* K5Rb6Na4Ac5Bi10 (space group P1): ML-HSE06 estimated smallest direct gap including spin–orbit coupling (SOC) 0.6 eV